Estimates for ideal, clean interfaces

## PdCoO2 (01-12) grown on Ti2N (210)
estimated r2SCAN+rVV10 results
separation work: 3.9 J/m^2

## Cr (111) grown on NiAs (10-10)
estimated r2SCAN+rVV10 results
separation work: 3.7 J/m^2

## VFeSb (110) grown on InN (11-20)
estimated r2SCAN+rVV10 results
separation work: 2.3 J/m^2

## HfB2 (10-11) grown on TaRu (101)
estimated r2SCAN+rVV10 results
separation work: 5.2 J/m^2

## hexagonal BN (0001) grown on BaSnO3 (110)
estimated r2SCAN+rVV10 results
separation work: 0.7 J/m^2

## TaN (10-11) [P-6m2] grown on MgF2 (100)
estimated r2SCAN+rVV10 results
remark: this method failed a lab check: work of separation
separation work: 1.2 J/m^2

## Al (100) grown on MgH2 (110)
estimated r2SCAN+rVV10 results
remark: this method failed a lab check: work of separation
separation work: 0.7 J/m^2

## P-3m1 ZrTe2(0001) on R-3 CrCl3(0001)
estimated r2SCAN+rVV10 results
remark: this method failed a lab check: work of separation
separation work: 0.2 J/m^2

## RbAgO (101) grown on InF3 (01-12)
estimated r2SCAN+rVV10 results
separation work: 0.5 J/m^2

## I4/mmm TiAl3(001) on Pmmn Cu3Al(001)
estimated r2SCAN+rVV10 results
separation work: 3.1 J/m^2

## PbF2 (110) covered by V (110)
estimated r2SCAN+rVV10 results
remark: this method failed a lab check: a work of adhesion's change between two substrates
ideal work of separation (W_sep): 1.8 J/m^2

## CuGaS2 (101) grown on SiGe (110)
estimated r2SCAN+rVV10 results
separation work: 1.3 J/m^2